Surrogate-model predictions

| crystal | space group | system | method | remark | result |
|---|---|---|---|---|---|
| C-type scandium oxide | - | Hᵢ-Zn_Sc pair | ML-HSE06 | shallow levels aren't counted | transition level ε(0/2−) measured from the VBM 4.2 eV |
| baddeleyite (zirconia) | - | vanadium interstitial next to a native oxygen interstitial | ML-estimated HSE06 | shallow levels aren't counted | transition level ε(3+/+) measured from the VBM 1.64 eV |
| monoclinic hafnium oxide | P2₁/c | Hfᵢ-N_O pair | surrogate HSE06 | shallow levels aren't counted | transition level ε(0/−) measured from the VBM 5.04 eV |
| rhombohedral perovskite lanthanum aluminate | - | Vac_La-Sc_La pair | surrogate HSE06 | shallow levels aren't counted | transition level ε(−/2−) measured from the VBM 0.81 eV |
| Si (silicon) | - | Beᵢ-In_Si pair | ML-estimated HSE06 | shallow levels aren't counted | transition level ε(+/−) measured from the VBM 1.03 eV |
| CuAu-type InGaAs₂ | - | Mn_In-Ba_Ga pair, modeled as an ordered alloy | ML-estimated HSE06 | shallow levels aren't counted | transition level ε(0/−) measured from the VBM 0.39 eV |
| AlN (aluminum nitride) | - | Mn_Al-Ge_Al pair | surrogate HSE06 | shallow levels aren't counted | transition level ε(0/2−) measured from the VBM 5.15 eV |
| rutile titanium dioxide | P4₂/mnm | Hᵢ-I_O pair | ML-predicted HSE06 | shallow levels aren't counted | transition level ε(4+/2+) measured from the VBM 0.63 eV |
| molybdenite (molybdenum disulfide) | P6₃/mmc | Cᵢ-Fe_Mo pair | ML-HSE06 | shallow levels aren't counted | transition level ε(2+/+) measured from the VBM 0.41 eV |
| ZrSiO₄ (zirconium silicate) | I4₁/amd | Mo_Zr-In_Zr pair | ML-estimated HSE06 | shallow levels aren't counted | transition level ε(0/−) measured from the VBM 3.83 eV |
| alpha-quartz silica | - | S_O-Hf_Si pair | ML-predicted HSE06 | shallow levels aren't counted | transition level ε(0/2−) measured from the VBM 7.26 eV |
| 2H-tungsten disulfide | - | P_S-Al_W pair | ML-HSE06 | shallow levels aren't counted | transition level ε(2−/3−) measured from the VBM 1.08 eV |
| 3C-SiC | F-43m | Be on C's site next to Zn on C's site | ML-predicted HSE06 | shallow levels aren't counted | transition level ε(0/−) measured from the VBM 1.44 eV |
| AlAs (aluminum arsenide) | - | Liᵢ-Nb_Al pair | ML-HSE06 | shallow levels aren't counted | transition level ε(2+/+) measured from the VBM 0.67 eV |
| bixbyite indium oxide | Ia3̄ | Liᵢ-S_O pair | ML-estimated HSE06 | shallow levels aren't counted | transition level ε(3+/+) measured from the VBM 1.26 eV |
| BN | F-43m | Lu on B's site next to Ti on B's site | ML-HSE06 | shallow levels aren't counted | transition level ε(0/−) measured from the VBM 4.94 eV |